crystal & space group & method & electronic permittivity \\
\hline
Ir$_{3}$Sc$_{4}$Y$_{15}$O$_{36}$ & P2$_{1}$, #4 & ML-r2SCAN meta-GGA & 5.37 \\
Cu$_{2}$CaF$_{6}$ & P1, #1 & ML-HSE06 hybrid DFT & 2.26 \\